Compound & Method & Remark & n-type Schottky barrier [eV] \\
\hline
Ta2B in contact with AlGaN2(000-1) & ML-r2SCAN with HSE06 band edges & this method failed a lab check & 1.20 \\
LaOs2 in contact with diamond(111) & ML-r2SCAN with HSE06 band edges & this method failed a lab check & 3.96 \\
Hf5Sn3 in contact with GaN(10-10) & ML-r2SCAN with HSE06 band edges & this method failed a lab check & 0.62 \\
ScIn3 in contact with Ga2AsP(110) & ML-r2SCAN with HSE06 band edges & this method failed a lab check & 0.95 \\
Hf3Si2 in contact with GaN(000-1) & ML-r2SCAN with HSE06 band edges & this method failed a lab check & 0.76 \\
YC2 in contact with O-terminated diamond(001) & ML-r2SCAN with HSE06 band edges & this method failed a lab check & 3.70 \\
LaNi3 on InP(001) & ML-r2SCAN with HSE06 band edges & this method failed a lab check & -0.02 \\
NbPt2 in contact with diamond(111) & ML-r2SCAN with HSE06 band edges & this method failed a lab check & 4.17 \\
V3Rh in contact with InAlAs2(001) & ML-r2SCAN with HSE06 band edges & this method failed a lab check & 0.64 \\
TaPt2 in contact with AlGaN2(0001) & ML-r2SCAN with HSE06 band edges & this method failed a lab check & 1.54 \\
LaZn on GaP(001) & ML-r2SCAN with HSE06 band edges & this method failed a lab check & 0.84 \\
Mo3Ga in contact with AlGaSb2(001) & ML-r2SCAN with HSE06 band edges & this method failed a lab check & 0.54 \\
RhPb2 in contact with Si(111) & ML-r2SCAN with HSE06 band edges & this method failed a lab check & 0.63 \\
Ni3Ge on BeTe(110) & ML-r2SCAN with HSE06 band edges & this method failed a lab check & 1.66 \\
ScCu2Ga in contact with CdTe(001) & ML-r2SCAN with HSE06 band edges & this method failed a lab check & 0.12 \\
Pt3Sn on AlSb(001) & ML-r2SCAN with HSE06 band edges & this method failed a lab check & 0.99 \\